CdIn4Sb4S in Ibam, (010) surface, from the bulk band edges / ML-HSE / VBM depth below vacuum 4.82 eV
Cr3AgAs6S13 in C2/c / ML-r²SCAN / shear modulus 15.2 GPa
PdZn on AlGaN2(0001) / ML-r²SCAN / specific interface energy γi 1.65 J/m2
NaAgSiS3 in Cc / ML-HSE / high-frequency dielectric constant 4.50
I4/mcm Zr2Ni(110) on Pmmn Ag3Sn(001) / ML-r²SCAN+rVV10 (remark: this method failed a lab check) / W_sep 2.91 J/m2
BaTiO3(100) (P4mm) contacted by Nb3Si2(111) (P4/mbm) / ML-r²SCAN+rVV10 with HSE06 band edges (remark: this method failed a lab check) / n-type barrier height 0.18 eV
CoAuF6 (cobalt gold fluoride) in P-1, (-212) facet, from the bulk band edges / ML-r²SCAN+U+rVV10 / VBM depth below vacuum 9.58 eV
Sc6Al4In5Ni2Au3 in Pbam, (201) surface / ML-RPBE / ΔE_H (RPBE) -0.65 eV
Ba2La(CO3)2F3 in Pbcn, O-site vacancy, growth conditions most conducive to defect formation / ML-r²SCAN with HSE06 band edges (remark: further charges may be stable) / formation energy (EF = Eg/2) 2.05 eV
BaAu3GaS4 in Pnna / ML-r²SCAN / high-frequency dielectric constant ε∞ (r2SCAN) 6.31
Sn13Ge13Te48 in P-3m1 / ML-HSE / predicted band-gap energy 0.00 eV
Ba2La2Ga3N14 (barium lanthanum gallium nitride) in P-6m2 / ML-r²SCAN (remark: without LO-TO splitting) / highest-frequency Γ mode without LO–TO splitting 1940 cm-1
amorphous Al–Sc–Lu–O (20 at.% Al, 17.6 at.% Sc, 2.4 at.% Lu and 60 at.% O) / ML-r²SCAN with HSE06's shift (remark: a learned potential made the glass; this method failed a lab check) / predicted optical band gap (Tauc) 5.72 eV
Pb(111)/Hf-terminated SrHfO3(101) stack / ML-r²SCAN+rVV10 (remark: this method failed a lab check) / W_sep 0.61 J/m2
film of TiAl3(001) (I4/mmm) on TiS3(001) (P2_1/m) / ML-r²SCAN+rVV10 (remark: this method failed a lab check) / W_sep 2.58 J/m2
HfSiS/ML MoSe2 contact / ML-r²SCAN+rVV10 with HSE06 band edges (remark: this method failed a lab check) / n-type barrier height 0.98 eV
AuAl5Si4 in Pm / ML-r²SCAN / bulk modulus B0 89 GPa
monolayer GeS on Pt(100) / ML-r²SCAN+rVV10 / unrelaxed work of separation W_sep 3.13 J/m2
intermetallic Sc3FeZn3 in C2/m / ML-r²SCAN / bare plasma frequency ωpl 2.17 eV
Y2Cu(SeO4)2(MoO3)2 in P-1, interchange of one Mo atom and one Y atom, charge: 0 / ML-r²SCAN / energy cost of swapping two nearby atoms 3.63 eV
Ti12Mn9Fe2Cu3Sn8 in C2 / ML-r²SCAN / predicted band-gap energy 0.00 eV
intermetallic TbRhZn in Pnma / ML-r²SCAN (remark: 4f levels left out) / predicted band-gap energy 0.00 eV
amorphous SiO2/HfO2 stack with a layer of sodium oxide / ML-r²SCAN (remark: a learned potential made the glass; this method failed a lab check; the HfO2 is largely crystalline) / ΔVT -1.634 V
amorphous SbTeSe (atomic ratio Sb:Te:Se = 24:34:42) / ML-r²SCAN+D3 (remark: a learned potential made the glass) / predicted energy gap excluding band tails 0.95 eV
La0.5Y0.5Al0.75Sc0.25O3/Ba0.5Sr0.5TiO3 heterojunction on CaSnO3(001) / an ML model of a dielectric-dependent hybrid+SOC (remark: this method failed a lab check) / CBO (Ba0.5Sr0.5TiO3 relative to La0.5Y0.5Al0.75Sc0.25O3) -3.07 eV
Ga2SiS in I-42d, Cr on Si's site / an ML model of the study of a defect (r²SCAN, against HSE06's band edges) (remark: further charges may be stable) / ΔHf of the defect at EF = E_VBM + Eg/2 in its most favorable growth limit 1.72 eV
C8H6N4OS in P-1, (101) surface / ML-r²SCAN / γ_surf 0.09 J/m2
film of CrSi2(10-10) (P6_222) on RbNdO2(10-14) (R-3m) / ML-r²SCAN+rVV10 (remark: this method failed a lab check) / W_sep 1.53 J/m2
Co(0001)/Pb-terminated PbTiO3(100) stack / ML-r²SCAN+rVV10 with HSE06 band edges / n-type barrier height 1.08 eV
B3Li7N5O6 in P-1 / ML-r²SCAN+rVV10 / hole mass 7.0 m₀
YMnGe (yttrium manganese germanide) in Pnma, (101) facet / ML-r²SCAN / electron work function 3.06 eV
Y3AuIn2 in P-3m1 / ML-r²SCAN / bulk modulus B0 71 GPa